monoclinic Cs3CoCl7 (P21/c, #14) by ML-r2SCAN+U+rVV10 => energy difference from the first conduction band to the next with the same spin 0.0 eV
orthorhombic SbCS (Pnma, #62) by ML-DFT-r2SCAN => conduction-band effective mass along c 1.3 m₀
orthorhombic Ag2SiS2Se (Cmc21, #36) by ML-DFT-r2SCAN => n_max − n_min 0.15
trigonal Ba3Ir2BO9 (P-3m1, #164) by ML-r2SCAN+U => current spin polarization -97 %
Cu3FeSe8 (R-3) by ML-DFT-r2SCAN => ratio of absorption cross-section to particle volume for a small sphere suspended in water at wavelengths of 700 to 1350 nm 9 μm²/μm³
rhombohedral BaIr2C (R3m, #160) by ML-DFT-r2SCAN => rms electron group velocity at E_F 6.0 ×10⁵ m/s
ZrAg2Sn2 (I4/mmm) by ML-DFT-r2SCAN => interband ε_2 at 2 eV 22
orthorhombic NbGa3Co16TcIr6 (Imma, #74) by ML-DFT-r2SCAN => spectral reflectance R(λ) at 450 nm 58 %